Estimated by a model fitted to DFT

ML-predicted HSE06 hybrid DFT predicts that the Ta$_{\mathrm{Hf}}$–Si$_{\mathrm{O}}$ center in m-HfO$_2$ has a binding energy E$_b$ (positive if bound) for (Si$_{\mathrm{O}}$–Ta$_{\mathrm{Hf}}$) (q = +7) formed from Si$_{\mathrm{O}}$ (q = +6) + Ta$_{\mathrm{Hf}}$ (q = +1) of -1.27 eV.
ML-HSE06 hybrid DFT gives the P$_{\mathrm{O}}$–Hf$_{\mathrm{In}}$ center in bixbyite In$_2$O$_3$ (Ia$\bar{3}$) a binding energy E$_b$ (positive if bound) for neutral defects of 0.87 eV.
estimated HSE06 hybrid DFT predicts that the Zn$_{\mathrm{i}}$–Hf$_{\mathrm{Zn}}$ center in wurtzite ZnO (P6$_3$mc) has a binding energy E$_b$ (positive if bound) for (Hf$_{\mathrm{Zn}}$–Zn$_{\mathrm{i}}$) (q = +4) formed from Hf$_{\mathrm{Zn}}$ (q = +2) + Zn$_{\mathrm{i}}$ (q = +2) of -1.75 eV.
ML-HSE06 hybrid DFT gives the Cu$_{\mathrm{i}}$–V$_{\mathrm{O}}$ center in α-quartz SiO$_2$ (P3$_2$21) a binding energy E$_b$ (positive if bound) for (V$_{\mathrm{O}}$–Cu$_{\mathrm{i}}$) (q = +4) formed from V$_{\mathrm{O}}$ (q = +2) + Cu$_{\mathrm{i}}$ (q = +2) of -2.41 eV.